Calculated results with some random noise added

When B(Si)–Zn(Si) in silicon-I is calculated with approximate DFT-HSE06 (remark: at or just beyond a band edge in HSE06), the transition level below conduction band (+1/0) is 1.42 eV.

When W on In's site in bixbyite In2O3 (space group Ia-3) is calculated with approximate DFT-HSE06 (remark: at or just beyond a band edge in HSE06), the transition level below conduction band (+3/+2) is -0.32 eV.

When Si on C's site next to Ti on Si's site in 4H-SiC (space group P63mc) is calculated with approximate DFT-HSE06, the transition level below conduction band (0/-1) is 0.38 eV.

We ran approximate DFT-HSE06 on V(La)–V(O) in rhombohedral lanthanum aluminate (space group R-3c) and found that its transition level below conduction band (-1/-2) is 1.68 eV.